ML-r2SCAN+rVV10 gives amorphous Si₃₅C₆₅ (mass density 2.315 g cm⁻³) (remark: a learned potential made the glass) a Young's modulus (Y) of 186 GPa. ML-HSE06 hybrid DFT gives Ge on O's site in La2Ag2O2TeS [P4mm] (remark: further charges may be stable) a transition level ε(0/1-) measured from the VBM of 1.02 eV. ML-r2SCAN+rVV10 gives C₂₂H₂₄O₁₆Sm₂ [P4̄2m] a m_e* of 6.0 m_e. ML-r2SCAN meta-GGA predicts that scandium(III) sulfide [P6₃/m] has a direction-averaged phonon thermal conductivity of the isotopically pure crystal at 300 K from the Boltzmann transport equation with r2SCAN of 3.6 W m-1 K-1. ML-r2SCAN meta-GGA gives the Ni(Zr) alloy at 700 K a Gibbs free energy of grain boundary segregation of -1.13 eV. ML-r2SCAN meta-GGA predicts that amorphous Si₀.₉₈Al₀.₀₂O₁.₈₁₆N₀.₁₁₆ (remark: a learned potential made the glass) has an estimated E_g including tail states of 4.50 eV. ML-r2SCAN meta-GGA gives Sr₃Au₉In₂ [P6̄m2] a modulus of elasticity in shear of 17.9 GPa. an ML model of the study of adsorption in HSE06+D4 (starting from r2SCAN+rVV10's structures) gives the Sc₂B₃Mo₃PC₃(31̄4) surface [P1] a S* adsorption energy ΔE_ads (hybrid DFT, HSE06+D4) of -2.44 eV.